Machine-learning estimates, not calculations

crystal & symmetry & case & method & result \\
\hline
zinc-blende InP & - & diffusing H interstitials in the -1 charge state & ML-predicted r2SCAN & migration barrier 1.12 eV \\
BAs & - & Ge interstitial in charge state +1, zinc-blende & ML-predicted r2SCAN & migration enthalpy 1.71 eV \\
HfZrO4 & Pc & Fe migration by the interstitial mechanism, ordered ferroelectric, charge +4 & estimated r2SCAN & diffusion barrier 2.37 eV \\
bixbyite In2O3 & - & Ge(i) carrying total charge +4 & ML-r2SCAN & migration enthalpy 1.34 eV \\
monoclinic HfO2 & - & vacancy-mediated Br_O (V_O partner) in the +1 charge state & estimated r2SCAN & diffusion barrier 3.19 eV \\
Ge & Fd-3m & K in interstitial configuration with charge +1, diamond-cubic & estimated HSE06 & diffusion barrier 1.33 eV \\
GaSb & - & interstitial Sc with charge +3, zinc-blende & estimated r2SCAN & diffusion barrier 1.24 eV \\
AlAs & F-43m & C migration by the vacancy mechanism, zinc-blende, on As's site, paired with a vacancy of As, charge 0 & ML-estimated HSE06 & migration enthalpy 2.58 eV \\
ZnSe & - & Pd in interstitial configuration in the +2 charge state, zinc-blende & ML-r2SCAN & kinetic barrier to long-range diffusion 0.63 eV \\
GaP & - & interstitial Hf atom with charge +2, zinc-blende & estimated r2SCAN & migration barrier 1.74 eV \\
rutile SnO2 & - & interstitial Nb atoms [+4] & ML-estimated HSE06 & migration barrier 1.19 eV \\
Si & - & mobile interstitial Zr in the +1 charge state, diamond-cubic & ML-estimated HSE06 & migration energy 2.39 eV \\
C & Fd-3m & 0 state of O on C moving with a neighbouring V_C, diamond-cubic & estimated r2SCAN & migration enthalpy 6.55 eV \\
Y3Al5O12 & Ia-3d & interstitial In atom carrying total charge +3, garnet & surrogate r2SCAN & kinetic barrier to long-range diffusion 1.06 eV \\
HfSiO4 & - & diffusing Fe interstitials with charge +2, zircon-type & ML-predicted HSE06 & migration barrier 0.67 eV \\
SiC & P63mc & mobile interstitial Sn, q = +4, 4H & ML-predicted r2SCAN & migration barrier 3.62 eV \\